Task: estimate the ML-r2SCAN result for orthorhombic In5As2P3Pd10 (Pnma).
Answer: imaginary part of the interband dielectric function at 0.75 eV 55

Q: What does ML-r2SCAN give for orthorhombic Ti2Fe5Ge (Pbam)?
A: The imaginary part of the interband dielectric function at 0.75 eV is 52.

Q: What does ML-r2SCAN give for hexagonal CaNi3 (P6_3/mmc)?
A: The imaginary part of the interband dielectric function at 0.75 eV is 47.

Task: estimate the ML-r2SCAN result for tetragonal VNiRh2 (I4/mmm).
Answer: imaginary part of the interband dielectric function at 0.75 eV 73

Q: What does ML-r2SCAN+rVV10 give for rhombohedral La4ScSe5 (R-3m)?
A: The imaginary part of the interband dielectric function at 0.75 eV is 7.

Task: estimate the ML-r2SCAN result for orthorhombic Sb6Ti5Al (Cmmm).
Answer: imaginary part of the interband dielectric function at 0.75 eV 28

Q: What does ML-r2SCAN give for Hf2NpVN4 (P2/m)?
A: The imaginary part of the interband dielectric function at 0.75 eV is 32.

Task: estimate the ML-r2SCAN result for rhombohedral Ca4Au3Sn (R-3m).
Answer: imaginary part of the interband dielectric function at 0.75 eV 51

Task: estimate the ML-r2SCAN result for orthorhombic Sc3Mg9Pd2 (Immm).
Answer: imaginary part of the interband dielectric function at 0.75 eV 58

Q: What does ML-r2SCAN give for rhombohedral Ba5Ca4Mg4Ni2Pd (R-3m)?
A: The imaginary part of the interband dielectric function at 0.75 eV is 43.

Task: estimate the ML-r2SCAN result for monoclinic V4Rh4Mn5 (P2/m).
Answer: imaginary part of the interband dielectric function at 0.75 eV 51

Q: What does ML-r2SCAN give for orthorhombic Pt2RhS2 (Ibam)?
A: The imaginary part of the interband dielectric function at 0.75 eV is 35.

Task: estimate the ML-r2SCAN result for tetragonal SeRhIr2 (P4/mmm).
Answer: imaginary part of the interband dielectric function at 0.75 eV 35

Task: estimate the ML-r2SCAN result for hexagonal ScNi6Ge4 (P-6m2).
Answer: imaginary part of the interband dielectric function at 0.75 eV 44

Task: estimate the ML-r2SCAN result for hexagonal HfTiAs2 (P6/mmm).
Answer: imaginary part of the interband dielectric function at 0.75 eV 44

Task: estimate the ML-r2SCAN+rVV10 result for tetragonal La2Sn2TeS (P4mm).
Answer: imaginary part of the interband dielectric function at 0.75 eV 10